## non-crystalline Hf19.9Si19.2O26.2N34.7
ML-r²SCAN+rVV10 results
remark: a learned potential made the glass
energy of formation: -2.19 eV per atom

## amorphous La46Hf38Si16 oxynitride with 63% N
ML-r²SCAN+rVV10 results
remark: a learned potential made the glass
energy of formation: -2.32 eV per atom